- Mg6RhAu3 (P21/m): ML-r²SCAN plasma frequency 4.95 eV
- NbTaP (Pnma): ML-r²SCAN plasma frequency 4.41 eV
- Co21Si7Pt12 (C2/m): ML-r²SCAN plasma frequency 3.14 eV
- AlSr2Ca (Pmm2): ML-r²SCAN plasma frequency 2.44 eV
- SnHf3N (Cmcm): ML-r²SCAN+rVV10, from the Fermi surface direction-averaged plasma frequency 3.61 eV
- Ru4Ir7Sc3Hf (I4/mmm): ML-r²SCAN plasma frequency 4.84 eV
- Bi2RhLa6 (Amm2): ML-r²SCAN+rVV10 plasma frequency 1.72 eV
- Ni7UAg12 (R-3): ML-r²SCAN+rVV10 plasma frequency 3.15 eV